# ML estimates

When Ba(110) on zircon-type ZrSiO$_{4}$(100) is calculated with ML-r2SCAN+rVV10 with HSE06 band edges, the n-type barrier height is 1.04 eV.
We ran ML-r2SCAN+rVV10 with HSE06 band edges on Ni(111) on scheelite-type PbWO$_{4}$(001) and found that its n-type barrier height is 1.58 eV.
We ran ML-r2SCAN+rVV10 with HSE06 band edges on Be(0001) on ZrO$_{2}$(001) (baddeleyite type) and found that its n-type barrier height is 1.12 eV.
We ran ML-r2SCAN+rVV10 with HSE06 band edges on Ag(111) on TiO2-ended SrTiO3(001) (cubic perovskite structure) and found that its n-type barrier height is 0.27 eV.
When Os(0001) on X1 oxyorthosilicate-type La$_{2}$SiO$_{5}$(100) is calculated with ML-r2SCAN+rVV10 with HSE06 band edges, the n-type barrier height is 3.06 eV.
When Al3Sc(111) on TiO2-ended BaTiO3(001) (cubic perovskite structure) is calculated with ML-r2SCAN+rVV10 with HSE06 band edges, the n-type barrier height is -0.09 eV.
When Pb(111) on YTaO4(−111) (M′-fergusonite structure) is calculated with ML-r2SCAN+rVV10 with HSE06 band edges, the n-type barrier height is 1.48 eV.
When Mo(110) on antifluorite-type Li$_{2}$O(110) is calculated with ML-r2SCAN+rVV10 with HSE06 band edges, the n-type barrier height is 2.91 eV.
When Fe(110) on fluorite-type CeO$_{2}$(110) is calculated with ML-r2SCAN+rVV10 with HSE06 band edges, the n-type barrier height is 0.66 eV.
We ran ML-r2SCAN+rVV10 with HSE06 band edges on NiAl(110) on orthorhombic perovskite-type LaGaO$_{3}$(100) and found that its n-type barrier height is 1.78 eV.
When Pt(111) on rock salt-type LiCl(110) is calculated with ML-r2SCAN+rVV10 with HSE06 band edges, the n-type barrier height is 4.67 eV.
We ran ML-r2SCAN+rVV10 with HSE06 band edges on Pd(001) on spinel-type ZnGa$_{2}$O$_{4}$(001) and found that its n-type barrier height is 1.61 eV.